ML estimates for materials that may not exist:

With ML-r2SCAN, we obtain for Ag3Ta on amorphous ZrO2 (remark: a learned potential made the glass) a unrelaxed work of separation of 0.79 J/m².
Calculations on crystalline Ta₃HfC₄/amorphous HfO₂, interfacial oxygen 7 nm⁻² with ML-r2SCAN (remark: a learned potential made the glass) yield a unrelaxed work of separation of 2.61 J/m².
With ML-r2SCAN, we obtain for crystalline TiN/amorphous HfSiO₄, interfacial oxygen 7 nm⁻² (remark: a learned potential made the glass) a unrelaxed work of separation of 3.24 J/m².
With ML-r2SCAN, we obtain for Ta₃Ti/amorphous SiO₂ (remark: a learned potential made the glass) a unrelaxed work of separation of 2.92 J/m².
With ML-r2SCAN, we obtain for Bi₃Ba/amorphous ZrO₂ (remark: a learned potential made the glass) a unrelaxed work of separation of 1.33 J/m².
With ML-r2SCAN, we obtain for crystalline HfTaC₂/amorphous HfO₂ (remark: a learned potential made the glass) a unrelaxed work of separation of 2.04 J/m².
With ML-r2SCAN, we obtain for Si₃Ti/amorphous SiO₂ (remark: a learned potential made the glass) a unrelaxed work of separation of 0.66 J/m².
Calculations on SbAl on amorphous ZrO2 with ML-r2SCAN (remark: a learned potential made the glass) yield a unrelaxed work of separation of 1.93 J/m².
Calculations on Pb3Co on amorphous HfO2 with ML-r2SCAN (remark: a learned potential made the glass) yield a unrelaxed work of separation of 0.24 J/m².
With ML-r2SCAN, we obtain for crystalline TaMoN₂/amorphous SiO₂ (remark: a learned potential made the glass) a unrelaxed work of separation of 0.69 J/m².
With ML-r2SCAN, we obtain for crystalline Ir₃Ru/amorphous HfO₂, interfacial oxygen 7 nm⁻² (remark: a learned potential made the glass) a unrelaxed work of separation of 1.63 J/m².
With ML-r2SCAN, we obtain for largely disordered BaTc/amorphous HfO₂ (remark: a learned potential made the glass) a unrelaxed work of separation of 2.67 J/m².
With ML-r2SCAN, we obtain for crystalline Ti₃Ir/amorphous Al₂O₃, interfacial oxygen 4.5 nm⁻² (remark: a learned potential made the glass) a unrelaxed work of separation of 3.25 J/m².
With ML-r2SCAN, we obtain for Pb₃Ir/amorphous HfO₂, interfacial oxygen 4.5 nm⁻² (remark: a learned potential made the glass) a unrelaxed work of separation of 1.83 J/m².
Calculations on Au₃Si/amorphous ZrO₂, interfacial oxygen 7 nm⁻² with ML-r2SCAN (remark: a learned potential made the glass) yield a unrelaxed work of separation of 3.62 J/m².
With ML-r2SCAN, we obtain for Cu₃Re/amorphous ZrO₂ (remark: a learned potential made the glass) a unrelaxed work of separation of 1.28 J/m².
With ML-r2SCAN, we obtain for crystalline Cr₃RuN₄/amorphous Al₂O₃ (remark: a learned potential made the glass) a unrelaxed work of separation of 1.43 J/m².
With ML-r2SCAN, we obtain for MnPt/amorphous Al₂O₃, interfacial oxygen 2 nm⁻² (remark: a learned potential made the glass) a unrelaxed work of separation of 2.09 J/m².
With ML-r2SCAN, we obtain for Ir₃Mn/amorphous ZrO₂, interfacial oxygen 4.5 nm⁻² (remark: a learned potential made the glass) a unrelaxed work of separation of 2.37 J/m².
With ML-r2SCAN, we obtain for crystalline Mo₃V/amorphous ZrO₂ (remark: a learned potential made the glass) a unrelaxed work of separation of 2.85 J/m².
Calculations on crystalline NbN/amorphous HfSiO₄ with ML-r2SCAN (remark: a learned potential made the glass) yield a unrelaxed work of separation of 1.34 J/m².
With ML-r2SCAN, we obtain for crystalline Hf₃NbN₄/amorphous SiO₂ (remark: a learned potential made the glass) a unrelaxed work of separation of 0.56 J/m².
With ML-r2SCAN, we obtain for crystalline Rh3Pt on amorphous Al2O3 (remark: a learned potential made the glass) a unrelaxed work of separation of 1.16 J/m².
Calculations on crystalline Ta₃YN₄/amorphous HfO₂ with ML-r2SCAN (remark: a learned potential made the glass) yield a unrelaxed work of separation of 1.83 J/m².